Learned estimates of DFT results for materials that may not exist (not first-principles results)

F-43m ZrCoBi(110) on R-3m Ca2AsI(0001) | ML-r²SCAN+rVV10 with HSE06 band edges | valence band step from Ca₂AsI to ZrCoBi 0.69 eV
P2₁/c SrBiO₃(011) deposited on P6₃/mmc InGaO₃(101̄2) | ML-r²SCAN+rVV10 with HSE06 band edges | valence band step from InGaO₃ to SrBiO₃ 2.15 eV
Pnma SrZnO₂(100) deposited on Pm3̄m Sr₃BiN(110) | ML-r²SCAN+rVV10 with HSE06 band edges | valence band step from Sr₃BiN to SrZnO₂ -3.00 eV
Imma Zn₂SnO₄(001) [spinel (100)] deposited on Fd3̄m Ge(110), fit 2 | ML-r²SCAN+rVV10 with HSE06 band edges | valence band step from Ge to Zn₂SnO₄ -2.71 eV
P63mc CdS(0001)B on R-3m Bi2Se3(0001) | ML-r²SCAN+rVV10 with HSE06 band edges | valence band step from Bi₂Se₃ to CdS 0.16 eV
Pna2₁ LiB₃O₅(100) deposited on F4̄3m CuI(110) | ML-r²SCAN+rVV10 with HSE06 band edges | valence band step from CuI to LiB₃O₅ -4.69 eV
I4/m Ga₂Te₅(101) deposited on P3̄m1 Ba₅Ta₄O₁₅(0001) | ML-r²SCAN+rVV10 with HSE06 band edges | valence band step from Ba₅Ta₄O₁₅ to Ga₂Te₅ 1.63 eV
Fm3̄m RbF(100) deposited on Fd3̄m Ge(111) | ML-r²SCAN+rVV10 with HSE06 band edges | valence band step from Ge to RbF -4.51 eV
I4̄2d AgAlTe₂(101) deposited on P6̄2m SrAs(101̄0) | ML-r²SCAN+rVV10 with HSE06 band edges | valence band step from SrAs to AgAlTe₂ -0.66 eV
P3₂21 SiO₂(101̄0) deposited on P6₃mc ZnS(0001)A [4H polytype] | ML-r²SCAN+rVV10 with HSE06 band edges | valence band step from ZnS to SiO₂ -2.44 eV
I4₁/amd TaBO₄(100) deposited on Pm3̄m CsPbBr₃(110) | ML-r²SCAN+rVV10 with HSE06 band edges | valence band step from CsPbBr₃ to TaBO₄ -3.15 eV
Pnma LaAsTe(101) deposited on P4₂/nmc HfO₂(001), fit 2 | ML-r²SCAN+rVV10 with HSE06 band edges | valence band step from HfO₂ to LaAsTe 4.62 eV
P6₃/mmc CaIn₂P₂(0001) deposited on P3₁21 GeO₂(101̄0) | ML-r²SCAN+rVV10 with HSE06 band edges | valence band step from GeO₂ to CaIn₂P₂ 4.03 eV
P42/mnm MgF2(100) on F-43m ErNiSb(110), fit 2 | ML-r²SCAN+rVV10 with HSE06 band edges (remark: 4f levels left out) | valence band step from ErNiSb to MgF₂ -7.17 eV
Pnma LaRhO₃(100) deposited on P4₂/mnm GeO₂(110) | ML-r²SCAN+rVV10 with HSE06 band edges | valence band step from GeO₂ to LaRhO₃ 1.58 eV
R3c BaB2O4(11-20) on P63/mmc MnTe(10-10) | ML-r²SCAN+rVV10 with HSE06 band edges | valence band step from MnTe to BaB₂O₄ -3.52 eV